compound, symmetry, system, functional, remark, charge-state transition level (-1/0) referenced to the VBM [eV]
IrPGe, Pbca, Cu on P's site, ML-DFT-HSE06, further charges may be stable, 0.11